Crystal & Space group & Case & Method & Remark & Result \\
\hline
RbLiO$_{2}$ & C2/m & - & ML-HSE & - & ε$_{∞}$ 2.47 \\
CuPd(110) on a magnesium carbonate (10$\bar{1}$4) substrate & - & - & ML-r2SCAN+rVV10 with HSE06 band edges & - & Φ$_{Bn}$ 3.01 eV \\
RbCrNbO$_{6}$(OH)·H$_{2}$O & P2$_{1}$/c & - & ML-r²SCAN & - & effective mass of a hole (m*$_{h}$) 20.5 m_0 \\
Ba2Zr3O8 & C2/m & Sc on Zr's site & ML-DD-RSH-CAM & further charges may be stable & (0/-1) charge transition level above the VBM 2.28 eV \\
C$_{6}$H$_{9}$Br$_{2}$IN$_{2}$ & P$\bar{1}$ & - & ML-r2SCAN+rVV10 & - & incompressibility 12.1 GPa \\
trigonal silicon nitride (10$\bar{1}$0) on orthorhombic dicesium trisulfide (010), fit 2 & - & - & ML-r2SCAN+rVV10 & this method failed a lab check & W$_{sep}$ 1.24 J/m2 \\
SnPSe$_{3}$F & P2$_{1}$/c & Sb$_{Sn}$, in the growth that favours it most & ML-r2SCAN+rVV10 with HSE06 band edges & further charges may be stable & midgap formation energy 0.67 eV \\
Ca2Sb2O7 & Imma & Li on Ca's site & ML-r2SCAN with HSE06 band edges & further charges may be stable & (0/-1) charge transition level above the VBM 1.23 eV \\
Er$_{8}$Tl$_{4}$Ni$_{3}$O$_{21}$ & C2/c & - & ML-r2SCAN+U & - & effective mass of a hole (m*$_{h}$) 4.2 m_0 \\
Sc2Ir3TiGe4 & P-4m2 & - & ML-r²SCAN & - & free-carrier plasma frequency 3.64 eV \\
Ti$_{2}$TaMoC$_{4}$ & P2$_{1}$/m & (012)-oriented surface & ML-r²SCAN & - & surface energy per unit area 1.74 J/m2 \\
amorphous SiO$_{2}$/HfO$_{2}$ gate stack with 75% Tb–25% Zr oxide dipole layer & - & - & ML-r²SCAN & a learned potential made the glass; this method failed a lab check; the HfO2 is largely crystalline & threshold-voltage change (ΔV$_{TH}$) -0.332 V \\
Be2GeSiAs4 & I-4 & Mn on Ge's site, in the growth that favours it most & ML-r2SCAN with HSE06 band edges & further charges may be stable & midgap formation energy 0.91 eV \\
BaFe2O3 & C2/c & interstitial O, in the growth that favours it most & ML-r2SCAN with HSE06 band edges & further charges may be stable & midgap formation energy 0.72 eV \\
Ni$_{2}$Al$_{2}$O$_{5}$ & P2$_{1}$/m & - & ML-r2SCAN+U & - & predicted band gap E$_{g}$ 3.43 eV \\
a-GeSeS (atomic ratio Ge:Se:S = 17:17:66) & - & - & ML-r²SCAN & a learned potential made the glass & DC dielectric constant 5.54 \\
silicon–GaAs$_{0.1875}$P$_{0.375}$Sb$_{0.4375}$ heterointerface grown on Ge(110) & - & - & ML-HSE06 + spin-orbit coupling & this method failed a lab check & band offset CBM(GaAs$_{0.1875}$P$_{0.375}$Sb$_{0.4375}$) − CBM(Si) 0.52 eV \\
tetragonal FeNi(100) on stannite-type silver zinc tin sulfide (110) & - & - & ML-r2SCAN+rVV10 & this method failed a lab check & W$_{sep}$ 2.44 J/m2 \\
Sc$_{12}$Ni$_{6}$Ge & Im$\bar{3}$ & - & ML-r²SCAN & - & free-carrier plasma frequency 1.61 eV \\
Ga$_{2}$AsSb/a-Zn$_{0.9}$Al$_{0.1}$O$_{1.05}$ interface & - & - & ML-r2SCAN with hybrid band edges & a learned potential made the glass; this method failed a lab check & conduction band offset (CBO, Zn$_{0.9}$Al$_{0.1}$O$_{1.05}$ relative to Ga$_{2}$AsSb) 0.15 eV \\
cubic nickel monoaluminide (111) on orthorhombic Ti$_{3}$B$_{4}$(001) & - & - & ML-r2SCAN+rVV10 & this method failed a lab check & W$_{sep}$ 3.82 J/m2 \\
Y$_{2}$NbNi$_{9}$ & P4/mmm & Nb–Ni exchange defect, charge: 0 & ML-r²SCAN & - & antisite pair formation energy (nearby sites) 1.75 eV \\
CdH$_{32}$C$_{24}$O$_{6}$ & C2/c & N$_{O}$ & ML-HSE & further charges may be stable & (0/-1) charge transition level above the VBM 2.63 eV \\
HfAuAl2 & P4/mmm & (110) surface & ML-r²SCAN & - & electron work function 4.16 eV \\
Pd$_{2}$Mg$_{3}$Cu$_{4}$ & P4/mmm & - & ML-r²SCAN & - & predicted band gap E$_{g}$ 0.00 eV \\
tetragonal Hf$_{3}$Ge(110) on tetragonal calcium peroxide (001) & - & - & ML-r2SCAN+rVV10 & this method failed a lab check & W$_{sep}$ 6.96 J/m2 \\
YP$_{3}$S$_{6}$ & P6$_{3}$/mcm & - & ML-r²SCAN & - & rigidity modulus 8.7 GPa \\
Ca$_{4}$YON$_{4}$ & C2/m & (31$\bar{1}$)-oriented surface & ML-r2SCAN+rVV10 & - & surface energy per unit area 0.85 J/m2 \\
Mg2BeSe2S & Cmc21 & - & ML-r2SCAN+rVV10 & - & effective mass of a hole (m*$_{h}$) 1.20 m_0 \\
orthorhombic CsS(011) with a monoclinic tantalum pentoxide (111) overlayer & - & - & ML-r2SCAN+rVV10 with HSE06 band edges & - & band offset VBM(Ta$_{2}$O$_{5}$) − VBM(CsS) -3.23 eV \\
Gd$_{2}$Hf$_{3}$Zr$_{15}$Ta$_{2}$O$_{44}$ & P$\bar{1}$ & - & ML-HSE & - & predicted band gap E$_{g}$ 5.08 eV \\
a-MgCoCrSi (atomic ratio Mg:Co:Cr:Si = 38:28:9:25) & - & - & ML-r²SCAN & a learned potential made the glass; the modulus is about 15% above a fully relaxed glass's & modulus of elasticity in tension 95 GPa \\